Throughout this document, values are a machine-learned model's estimates of what the named functional would produce, not calculations or measurements. Some random noise has been added.

Density functional theory with estimated HSE06 puts the binding energy (energy cost of separating the pair) for neutral defects for the niobium–arsenic complex (Nb$_{i}$–As$_{La}$) in rhombohedral LaAlO$_3$ (R$\bar{3}$c, No. 167) at 5.11 eV.
As for Au substituting for W paired with the V_W defect at nearest-neighbour distance in monolayer WS$_{2}$, the association energy (energy released on pairing, with all species neutral) with estimated HSE06 comes out at about 1.2 eV.
According to estimated HSE06, the binding energy (positive if they attract) (between neutral defects) for B on Cd's site next to interstitial Zn in zinc-blende CdTe (F-43m) equals 1.2 eV.
The estimated HSE06 data give the binding energy (positive if they attract) (between neutral defects) for a nearest-neighbor Cl_F–V_F pair in Ca1 F2 (Fm-3m) as 0.2 eV.
Entry for the aluminum-lithium pair (Al_Sn–Li_Sn) in rutile tin(IV) oxide (P42/mnm): estimated HSE06 pairing energy for neutral defects (> 0 is attractive) = -0.6 eV.
What does estimated HSE06 give for the binding energy (positive if they attract) (between neutral defects) of a defect pair of lanthanum on the boron site and tellurium on the arsenic site in cubic boron arsenide (F-43m)? 1.0 eV.
The binding energy (positive if they attract) (between neutral defects) obtained with estimated HSE06 for As on C's site next to W on Si's site in 3C-SiC (F-43m) is 1.9 eV.
For the pairing energy (isolated defects minus complex) for neutral defects of a vacancy of Al next to Cl on N's site in wurtzite AlN (P63mc), estimated HSE06 yields 7.4 eV.
The estimated HSE06 result for the association energy for neutral defects (positive if bound) of vanadium substituting for Be neighboring interstitial Na in wurtzite beryllium oxide is about 0.58 eV.
With exchange and correlation described by estimated HSE06, the E<sub>bind</sub> (neutral defects, positive means attraction) for interstitial Ru next to interstitial Ta in zinc-blende CdTe (F-43m) is about 3.71 eV.
For a Fe–Pd defect pair ($\mathrm{Fe_{i}}$–$\mathrm{Pd_{i}}$) in cubic Y$_{2}$O$_{3}$ (No. 206), the E$_{bind}$ (neutral pair from neutral constituents, positive if bound) expected from estimated HSE06 is 1.0 eV.
As for the germanium–tantalum complex (Ge_Zr–Ta_i) in ordered Hf0.5Zr0.5O2 (Pc, No. 7, alloy in an ordered configuration), the pairing energy (positive = bound) for neutral pair from neutral constituents with estimated HSE06 comes out at 4.2 eV.
Question: For interstitial Hf next to interstitial Ti in wurtzite ZnO (P63mc), what is the E_bind (neutral pair from neutral constituents, isolated defects minus complex) in estimated HSE06? Answer: about 0.0 eV.
Estimated HSE06 E_b (neutral pair from neutral constituents, energy released on pairing) for a nearest-neighbor H_N–S_N pair in h-BN (P6₃/mmc, No. 194): 5.9 eV.
What does estimated HSE06 give for the binding energy E<sub>b</sub> (positive = bound) for neutral defects of a N–Ni defect pair (N<sub>Te</sub>–Ni<sub>Cd</sub>) in zinc-blende CdTe (F-43m)? 1.01 eV.
Question: For a P-for-Si substitution next to a Bi-for-Si substitution in alpha-quartz SiO₂, what is the complex binding energy (energy released on pairing) for neutral pair from neutral constituents in estimated HSE06? Answer: about 3.2 eV.
